Estimates, from a fitted model

ML-estimated thermal conductivity [W/(m K)]:
CsScBr4 | 0.66
CaSn(OH)6 | 1.80
BaCoSb | 1.79
Bi3PO7 | 1.23
Sr3Si4O11 | 2.48
EuPd3O4 | 5.8
Zn0.2Co0.8PS3 | 4.05
LiY0.41Lu0.59F4 | 4.13
cubic Bi3Al5O12 [Ia-3d, cubic] | 5.3
Fe2Ge2S7 | 3.23
NaInHg8Te8Se2 | 0.397
BiAg3S3 | 0.284
monoclinic KSm(WO4)2 [C2/c, monoclinic] | 2.69
Cs2SnS3 | 0.76
Tl4SeCl2O4 | 0.52
Tb0.1Gd0.9F3 | 2.89
TiAs2H4O9 | 2.07
LaAlS3 | 1.66
Li3HO | 5.5
rhombohedral Ba2LuRh16 [R3m, rhombohedral] | 20.5
ScBS3 | 5.4
Ti0.99Nd0.01O2 | 6.3
Mo7.98W0.02O23 | 6.4
monoclinic Ba4ErGa3O10 [Cm, monoclinic] | 1.62
CeOPS2 | 1.46
ScClO | 8.3
aluminium vanadate (AlVO4) | 4.45
Ba2SrAs2 | 1.29
Eu2Ta3Sm9GeO25 | 1.29
Cu3NbS3.97Se0.03 | 3.92
AgLiI2 | 0.388
Mn0.81Hg0.19PS3 | 2.91